formula; method; unrelaxed work of separation W_sep [J/m2]
monolayer SnSe2/ZrSiSe; ML-r2SCAN+rVV10; 0.25
monolayer SnSe/Cd(0001); ML-r2SCAN+rVV10; 0.56